Output of a DFT surrogate for possibly hypothetical materials (not calculations)

Formula; Symmetry; Theory; Largest atom-resolved magnetic moment [Bohr magnetons]
Ta3V3Si2; No. 156; ML-r2SCAN; 0.25
Mn2Zn2FeNiSbRh4; No. 99; ML-r2SCAN; 4